Learned estimates of DFT results for possibly hypothetical materials (not calculations)

ML-r2SCAN+rVV10 with HSE06 band edges run on cubic LiBr(100) contacted by cubic SrTl(100) (remark: this method failed a lab check) finished: Φ_Bn = 1.94 eV
ML-r2SCAN+rVV10 with HSE06 band edges run on P63/mmc Co(0001) on Cmc21 ZrGeTe4(010) (remark: this method failed a lab check) finished: Φ_Bn = 0.32 eV
ML-r2SCAN+rVV10 with HSE06 band edges run on Fm-3m Pt(100) on P3221 SiO2(10-10) (remark: this method failed a lab check) finished: Φ_Bn = 4.41 eV
ML-r2SCAN+rVV10 with HSE06 band edges run on orthorhombic Sr2In2O5(100) contacted by cubic ScAl3(110), lattice match 2 (remark: this method failed a lab check) finished: Φ_Bn = 0.15 eV
ML-r2SCAN+rVV10 with HSE06 band edges run on monoclinic La2Si2O7(011) contacted by cubic LaPt2(111) (remark: this method failed a lab check) finished: Φ_Bn = 2.28 eV
ML-r2SCAN+rVV10 with HSE06 band edges run on orthorhombic SrCaSi(001) contacted by cubic ZrB12(110) (remark: this method failed a lab check) finished: Φ_Bn = 0.51 eV
ML-r2SCAN+rVV10 with HSE06 band edges run on Pm-3m MgAg(110) on F-43m CdSe(110) (remark: this method failed a lab check) finished: Φ_Bn = -0.17 eV
ML-r2SCAN+rVV10 with HSE06 band edges run on cubic AlAs(110) contacted by hexagonal Zr(10-10) (remark: this method failed a lab check) finished: Φ_Bn = 0.72 eV
ML-r2SCAN+rVV10 with HSE06 band edges run on Im-3m Fe(110) on I4mm BaSrTi2O6(100) [perovskite (110)] (remark: this method failed a lab check) finished: Φ_Bn = 0.12 eV
ML-r2SCAN+rVV10 with HSE06 band edges run on cubic BeS(110) contacted by hexagonal VB2(10-11) (remark: this method failed a lab check) finished: Φ_Bn = 1.45 eV
ML-r2SCAN+rVV10 with HSE06 band edges run on monoclinic MnPS3(001) contacted by cubic SrPd2(100) (remark: this method failed a lab check) finished: Φ_Bn = 0.79 eV
ML-r2SCAN+rVV10 with HSE06 band edges run on P63/mcm Zr5Ge3(10-10) on C2/m CuNbO3(110) (remark: this method failed a lab check) finished: Φ_Bn = 0.37 eV
ML-r2SCAN+rVV10 with HSE06 band edges run on Cmce Ga(111) on Pa-3 RuTe2(100) (remark: this method failed a lab check) finished: Φ_Bn = -0.36 eV
ML-r2SCAN+rVV10 with HSE06 band edges run on Fm-3m Cu(100) on P63mc MgO(0001)A (remark: this method failed a lab check) finished: Φ_Bn = 2.50 eV
ML-r2SCAN+rVV10 with HSE06 band edges run on cubic NaF(100) contacted by TiSi2(111) [Fddd] (remark: this method failed a lab check) finished: Φ_Bn = 3.66 eV
ML-r2SCAN+rVV10 with HSE06 band edges run on P6/mmm NdGa2(10-12) on Pnma Sr2Si(010) (remark: this method failed a lab check; 4f levels left out) finished: Φ_Bn = 0.29 eV